Predictions of a model fitted to DFT (not calculations).

the Ga0.4375In0.5625As–Hg0.1875Zn0.125Cd0.25Mg0.4375S0.75Se0.25 heterointerface, strained to In0.875Ga0.125P (001) was studied in ML-HSE06 + spin-orbit coupling, where its predicted second layer's gap equals 2.33 eV. Within ML-HSE06 + spin-orbit coupling, InAs/Al0.875Ga0.125As on In0.25Ga0.75As(001) is found to have a predicted second layer's gap of 1.82 eV.